crystal; theory; remark; reversible work of separation per unit interface area [J m-2]
two-layer TaI2Te2 slab; ML-r2SCAN+rVV10; this method failed a lab check; 0.257
two-layer TiNbS4 slab; ML-r2SCAN+rVV10; this method failed a lab check; 0.349